Formula  Method  Remark  Electron barrier [eV]
Ca$_{5}$Ge$_{3}$ on top of AlGaN$_{2}$(0001)  ML-r2SCAN with HSE06 band edges  this method failed a lab check  1.15
Zr$_{3}$Si$_{2}$ on top of AlN(0001)  ML-r2SCAN with HSE06 band edges  this method failed a lab check  2.15
Nb$_{3}$Au$_{2}$ on top of Ga$_{2}$AsP(001)  ML-r2SCAN with HSE06 band edges  this method failed a lab check  1.03
TiPt3 on BAs(001)  ML-r2SCAN with HSE06 band edges  this method failed a lab check  1.32
BePd on top of Si(110)  ML-r2SCAN with HSE06 band edges  this method failed a lab check  0.57
MgIn on top of ZnO(000$\bar{1}$)  ML-r2SCAN with HSE06 band edges  this method failed a lab check  -0.07
HfB2 on InGaP2(001)  ML-r2SCAN with HSE06 band edges  this method failed a lab check  0.71
TaV2 on InAlP2(110)  ML-r2SCAN with HSE06 band edges  this method failed a lab check  1.01